Surrogate-model predictions

Formula & Space group & Case & Functional & Remark & Result \\
\hline
monoclinic HfO$_2$ & P2$_1$/c, no. 14 & Sn-Fe pair (Sn$_{Hf}$–Fe$_{Hf}$) & ML-estimated HSE06 & shallow levels aren't counted & E$_{CBM}$ - E(0/−1) 4.55 eV \\
diamond (C) & - & F-Co pair (F$_{i}$–Co$_{i}$) & ML-HSE06 & shallow levels aren't counted & E$_{CBM}$ - E(0/−1) 0.42 eV \\
4H-SiC & - & S-I pair (S$_{Si}$–I$_{Si}$) & estimated HSE06 & shallow levels aren't counted & E$_{CBM}$ - E(+2/+1) 1.45 eV \\
rock-salt MgO & - & P-Al pair (P$_{Mg}$–Al$_{Mg}$) & ML-predicted HSE06 & shallow levels aren't counted & E$_{CBM}$ - E(+4/+2) 3.95 eV \\